| formula | symmetry | system | method | remark | result |
|---|---|---|---|---|---|
| Rb5U2S4ICl8 | Pnnm | neutral Rb vacancy, Rb-rich | ML-r2SCAN+rVV10 | - | defect formation energy 4.12 eV |
| trigonal SrSb₂O₆(101̄2) with a zinc-blende ZnTe(110) overlayer | - | - | ML-r2SCAN+rVV10 with HSE06 band edges | - | valence offset (film less substrate) 3.52 eV |
| Ga₂Zn₃Sr₂ (001) | C2/m, No. 12 | - | ML-r2SCAN | - | work function 3.01 eV |
| antifluorite Mg₂C | - | B_C | ML-r2SCAN with HSE06 band edges | further charges may be stable | transition level above valence band (0/-1) 0.65 eV |
| Bi₂Se₃ | R3̄m, No. 166 | Mg_Bi | ML-HSE06 | further charges may be stable | transition level above valence band (0/-1) 0.00 eV |
| Ag₂SiS₃ (100) | C2/c, No. 15 | - | ML-r2SCAN+rVV10 | - | ionization energy 5.67 eV |
| IrTlCs₂F₆ | Fm3̄m, No. 225 | - | ML-r2SCAN | - | shear modulus 11.9 GPa |
| ScY₂Li₃S₆ | C2/m, No. 12 | calculated at 300 K | ML-r2SCAN | - | isotopically pure lattice thermal conductivity 2.21 W/(m K) |